Surrogate-model predictions

| Crystal | Symmetry | System | Theory | Remark | Result |
|---|---|---|---|---|---|
| α-alumina | R-3c | Li–Lu defect pair (Li_{Al}–Lu_{Al}) | ML-estimated DFT-HSE06 | - | E_bind ((Li_{Al}-Lu_{Al})′′ formed from Li_{Al}′′ + Lu_{Al}×, positive = bound) 0.23 eV |
| β-gallium oxide | - | C–N defect pair (C_{O}–N_{O}) | ML-predicted DFT-HSE06 | - | E_bind ((C_{O}-N_{O})••••• formed from C_{O}•••• + N_{O}•, positive = bound) 0.79 eV |
| 4H-silicon carbide | P63mc | Se–vacancy defect pair (Se_{Si}–V_{C}) | ML-predicted DFT-HSE06 | - | E_bind ((Se_{Si}-V_{C})• formed from Se_{Si}• + V_{C}×, positive = bound) 3.11 eV |
| zircon (ZrSiO4) | - | F–Sc defect pair (F_{O}–Sc_{Si}) | estimated DFT-HSE06 | shallow levels aren't counted | transition level ε(2+/+) measured down from the CBM 6.44 eV |
| HZO | Pc | C–Si defect pair (C_{Hf}–Si_{Hf}), modeled as an ordered alloy | estimated DFT-HSE06 | - | E_bind (EF at the CBM, positive = bound) 0.12 eV |
| indium phosphide | F-43m | W interstitial migration, zinc-blende, +3 charge state | surrogate DFT-HSE06 | - | migration barrier 1.67 eV |
| h-boron nitride | P63/mmc | Ti–Fe defect pair (Ti_{B}–Fe_{i}) | ML-estimated DFT-HSE06 | - | E_bind (neutral defects, positive = bound) 1.48 eV |
| wurtzite GaN | P63mc | vacancy of N next to interstitial Cl | ML-estimated DFT-HSE06 | - | E_bind (EF at midgap, positive = bound) 1.02 eV |
| low quartz (silica) | - | S–Sr defect pair (S_{O}–Sr_{Si}) | surrogate DFT-HSE06 | - | E_bind ((S_{O}-Sr_{Si})•• formed from S_{O}• + Sr_{Si}•, positive = bound) 5.12 eV |
| zinc-blende GeSi | - | Sb–Be defect pair (Sb_{Si}–Be_{i}), modeled as an ordered alloy | surrogate DFT-HSE06 | - | E_bind (EF at the CBM, positive = bound) 0.22 eV |
| monoclinic hafnium oxide | - | Mg–Mo defect pair (Mg_{Hf}–Mo_{Hf}) | ML-estimated DFT-HSE06 | - | E_bind (neutral defects, positive = bound) 4.34 eV |
| zinc-blende GaAs | F-43m | Fe on Ga's site next to interstitial Mn | ML-estimated DFT-HSE06 | - | E_bind ((Fe_{Ga}-Mn_{i})× formed from Fe_{Ga}′ + Mn_{i}•, positive = bound) 0.8 eV |